ML-r2SCAN+rVV10 gives NbO2I (space group Cmcm, #63) (at T = 300 K) a four phonon percent of heat carrying phonons scattering of 9.

ML-r2SCAN+U gives SrLa3Mn3CrBr12 (space group R3) (at 300 K) a four phonon percent of heat carrying phonons scattering of 14.

ML-DFT (r2SCAN) predicts that RuCaAc2O6 (space group P2_1/c, #14) (at T = 300 K) has a four phonon percent of heat carrying phonons scattering of 8.

ML-DFT (r2SCAN) gives CrLi6GeO8 (space group I4_1/amd, #141) (at T = 300 K) a four phonon percent of heat carrying phonons scattering of 12.

ML-DFT (r2SCAN) gives Bi3RbO4Cl2 (space group Amm2, #38) (at T = 300 K) a four phonon percent of heat carrying phonons scattering of 17.

ML-DFT (r2SCAN) predicts that Sn4Ba9O (space group I4/m, #87) (at T = 300 K) has a four phonon percent of heat carrying phonons scattering of 12.

ML-r2SCAN+rVV10 predicts that P2TeS6 (space group P6_3/mmc, #194) (at T = 300 K) has a four phonon percent of heat carrying phonons scattering of 13.

ML-DFT (r2SCAN) predicts that RhBaCsF6 (space group P-31c, #163) (at T = 300 K) has a four phonon percent of heat carrying phonons scattering of 21.

ML-DFT (r2SCAN) predicts that NiMg2Ge6O15 (space group P-1, #2) (at T = 300 K) has a four phonon percent of heat carrying phonons scattering of 5.5.

ML-r2SCAN+U predicts that AuZnAgO4 (space group Imma, #74) (at T = 300 K) has a four phonon percent of heat carrying phonons scattering of 12.

ML-DFT (r2SCAN) predicts that CTiO4 (space group P2/c, #13) (at T = 300 K) has a four phonon percent of heat carrying phonons scattering of 17.

ML-r2SCAN+U gives MoBiO3 (space group Pnma, #62) (at T = 300 K) a four phonon percent of heat carrying phonons scattering of 23.

ML-DFT (r2SCAN) predicts that BeNa2GeS4 (space group R3, #146) (at T = 300 K) has a four phonon percent of heat carrying phonons scattering of 20.

ML-r2SCAN+U predicts that MnLaTeO6 (space group C2/c, #15) (at T = 300 K) has a four phonon percent of heat carrying phonons scattering of 4.3.

ML-DFT (r2SCAN) gives Rb2SiP2 (space group Ibam, #72) (at T = 300 K) a four phonon percent of heat carrying phonons scattering of 11.

ML-DFT (r2SCAN) gives Al2Se3O9 (space group P6_3/m, #176) (at T = 300 K) a four phonon percent of heat carrying phonons scattering of 7.